Within ML-HSE06, ScBiNi2O6 [R3] is found to have a Δn of 0.062.